Machine-learning estimates, not calculations

Task: estimate the ML-estimated r2SCAN result for Nb migration by the vacancy mechanism in CaF2 (Fm-3m) (fluorite-type, on Ca's site, paired with a vacancy of Ca, charge -2).
Answer: migration barrier 2.39 eV